compound & method & unrelaxed work of separation [J/m²] \\
\hline
monolayer GeSe on HfSiS & ML-r²SCAN+rVV10 & 0.36 \\